amorphous La84Se16 oxide by ML-r2SCAN+rVV10 (remark: a learned potential made the glass) => formation energy -3.3 eV/atom
amorphous (SnO2)0.84(SiO2)0.16 by ML-r2SCAN+rVV10 (remark: a learned potential made the glass) => formation energy -1.9 eV/atom
amorphous (HfO2)0.88(WO3)0.12 by ML-r2SCAN+rVV10 (remark: a learned potential made the glass) => formation energy -3.5 eV/atom
amorphous (ZrO2)0.936(Ta2O5)0.064 by ML-r2SCAN+rVV10 (remark: a learned potential made the glass) => formation energy -3.6 eV/atom